Machine-learning estimates for known or invented materials:

When Na_{Zn} in NaZn2AlS4 (sodium zinc aluminum sulfide) (I-42m, No. 121) is calculated with ML-DD-RSH-CAM (remark: further charges may be stable), the transition level above valence band (0/-1) is 1.16 eV.
When N_{S} in Rb2AgNbS4 (rubidium silver niobium sulfide) (Fddd, No. 70) is calculated with ML-r2SCAN+rVV10 with HSE06 band edges (remark: further charges may be stable), the transition level above valence band (0/-1) is 1.15 eV.
When Se_{Zn} in RbTbZn4SeS5 (P-43m, No. 215) is calculated with ML-DD-RSH-CAM (remark: further charges may be stable; 4f levels left out), the transition level above valence band (0/-1) is 2.38 eV.
When C_{As} in chalcopyrite In0.5Ga0.5As is calculated with ML-HSE06 (remark: further charges may be stable), the transition level above valence band (0/-1) is 0.02 eV.
When S_{Sb} in copper antimony diselenide (CuSbSe2) (Pnma, No. 62) is calculated with ML-r2SCAN+rVV10 with HSE06 band edges (remark: further charges may be stable), the transition level above valence band (0/-1) is 0.33 eV.
When Ge on Fr's site in Fr2GeSe2 (Cmc21) is calculated with ML-HSE06 (remark: further charges may be stable), the transition level above valence band (0/-1) is 1.05 eV.
We ran ML-DD-RSH-CAM on Li_{Mg} in YMgAlSe4 (yttrium magnesium aluminum selenide) (Imma, No. 74) (remark: further charges may be stable) and found that its transition level above valence band (0/-1) is 0.36 eV.
We ran ML-DD-RSH-CAM on Ni_{Ge} in gamma-Sr2GeSe4 (remark: further charges may be stable) and found that its transition level above valence band (0/-1) is 0.89 eV.
When Ge_{Sb} in half-Heusler DyPtSb is calculated with ML-r2SCAN with HSE06 band edges (remark: further charges may be stable; 4f levels left out), the transition level above valence band (0/-1) is 0.00 eV.
When Ag vacancy in AgAsSe2 (P-1) is calculated with ML-r2SCAN with HSE06 band edges (remark: further charges may be stable), the transition level above valence band (0/-1) is 0.11 eV.
We ran ML-DD-RSH-CAM on Vac_{Sb} in chalcopyrite ZnSiSb2 (remark: further charges may be stable) and found that its transition level above valence band (0/-1) is 0.21 eV.
When Zr on Te's site in Ag2MgGeTe4 (I-4) is calculated with ML-HSE06 (remark: further charges may be stable), the transition level above valence band (0/-1) is 0.83 eV.
We ran ML-HSE06 on F_{Te} in ordered ZnTe0.25Se0.75 (I-42m, No. 121) (remark: further charges may be stable) and found that its transition level above valence band (0/-1) is 1.76 eV.
We ran ML-r2SCAN with HSE06 band edges on Vac_{Sb} in Rb3Er2SbS6 (C2/m, No. 12) (remark: further charges may be stable; 4f levels left out) and found that its transition level above valence band (0/-1) is 0.60 eV.
When Zn_{Cu} in copper(II) gallate (CuGa2O4) (Fd-3m, No. 227) is calculated with ML-DD-RSH-CAM (remark: further charges may be stable), the transition level above valence band (0/-1) is 3.53 eV.
When Sn-site vanadium in BiSnTaO6 (bismuth tin tantalum oxide) (P-31c, No. 163) is calculated with ML-HSE06 (remark: further charges may be stable), the transition level above valence band (0/-1) is 1.60 eV.
We ran ML-HSE06 on N_{O} in Cu2WO4 (copper tungsten oxide) (P-1, No. 2) (remark: further charges may be stable) and found that its transition level above valence band (0/-1) is 0.62 eV.
When O_{i} in CaTi3NbBi3O14 (C2/c, No. 15) is calculated with ML-r2SCAN with HSE06 band edges (remark: further charges may be stable), the transition level above valence band (0/-1) is 1.67 eV.
When O_{As} in BeAs2 (beryllium arsenide) (C2/c, No. 15) is calculated with ML-HSE06 (remark: further charges may be stable), the transition level above valence band (0/-1) is 0.37 eV.
When S_{Zr} in Li2Zr4Tl6CoGeS15 (Imm2, No. 44) is calculated with ML-DD-RSH-CAM (remark: further charges may be stable), the transition level above valence band (0/-1) is 1.00 eV.
When Zn on Gd's site in Gd3BeBi3PtSe12 (P1) is calculated with ML-HSE06 (remark: further charges may be stable), the transition level above valence band (0/-1) is 0.12 eV.
When S_{Hg} in mercuric sulfide (HgS) (P63mc, No. 186) is calculated with ML-HSE06 (remark: further charges may be stable), the transition level above valence band (0/-1) is 0.75 eV.
We ran ML-r2SCAN with HSE06 band edges on a Fe-on-Ce substitution in Ce3N4 (I-43d) (remark: further charges may be stable) and found that its transition level above valence band (0/-1) is 0.70 eV.
We ran ML-DD-RSH-CAM on Vac_{Zn} in Sr2ZnTaO5F (Pc, No. 7) (remark: further charges may be stable) and found that its transition level above valence band (0/-1) is 2.01 eV.